Estimates, from a fitted model

For each compound: ML-estimated refractive index; ML-estimated static dielectric constant
MgGaBr5: 1.8 5.7
CdSbSe2I: 3.4 42.9
BeGeAs2: 3.4 11.9
Rb6Mg2C4SO16: 1.6 6.3
MgMnGe2O6: 1.8 9.2
NdHgScTe4: 3.5 21.7
H3Hg3I4InSe: 2.4 11.6
MgGeAs2: 3.2 12.2
CoSiF6: 1.4 4.90
Pr3Ga5O12: 2.0 13.6
Ba2Ca2TaBiO8: 2.1 44.7
FeAgF4: 1.7 8.4
Ba0.97Sr0.03Y2Te4 (Pnma): 2.9 14.5
Tl2Al2(SO4)3: 1.7 10.5
Mn2H8Te3N2O12: 1.8 8.8
(OH4)2ZnCl6: 1.6 5.00
Li2ScNiF7: 1.5 7.3
AgHgSF: 2.4 19.5
As2Co3O14P2Pb: 1.8 10.8
Cs6Se2ClO8F: 1.6 6.8
F6H8N2Sn: 1.4 5.7
HfO(SO4): 1.7 9.6
Zn2TaO4OH: 1.9 13.1
FeSi3Ni3Se10: 3.2 12.1